crystal  symmetry  case  functional  result
ErAgSn  P63mc  (11-20) surface  ML-r²SCAN  ΔE_ads(CH3) at the r²SCAN level -0.01 eV
GeIrSe  P21  (100) surface  an ML model of the study of adsorption in HSE06+D4 (starting from r2SCAN+rVV10's structures)  oxygen adsorption energy E_ads at the HSE06-D4 level 1.27 eV
YGdO2(O2)  #8  (010) surface plane  ML-RPBE  DFT-RPBE adsorption energy E_ads of Cl -0.66 eV
Fe4Rh3  #176  (0001) surface plane  ML-RPBE  DFT-RPBE adsorption energy E_ads of H -0.45 eV